Estimates for ideal, clean interfaces

## CdF2(111) on an AgAuF4(112) substrate
ML-predicted r2SCAN+rVV10 results
ideal work of separation: 0.65 J/m²

## P63/mmc Hf2S(0001) on F-43m ZnTe(100)
ML-predicted r2SCAN+rVV10 results
remark: this method failed a lab check: work of separation
ideal work of separation: 2.24 J/m²

## R-3m CuGaO2(01-12) on P4/nmm LaOBr(001)
ML-predicted r2SCAN+rVV10 results
ideal work of separation: 0.36 J/m²

## Pm-3m NdHg(111) on Fd-3m Ge(111)
ML-predicted r2SCAN+rVV10 results
remark: this method failed a lab check: work of separation
ideal work of separation: 2.13 J/m²

## YB2(10-11) on a MgAu(110) substrate
ML-predicted r2SCAN+rVV10 results
ideal work of separation: 2.1 J/m²

## LaBi(100) on a SiC2N4(100) substrate
ML-predicted r2SCAN+rVV10 results
remark: this method failed a lab check: work of separation
ideal work of separation: 0.86 J/m²

## Fm-3m Ag(100) on Fd-3m Fe3O4(110)
ML-predicted r2SCAN+rVV10 results
ideal work of separation: 1.3 J/m²

## Y2Ti2O7(110) on an AlGaAs2(100) [zincblende (110)] substrate
ML-predicted r2SCAN+rVV10 results
ideal work of separation: 0.82 J/m²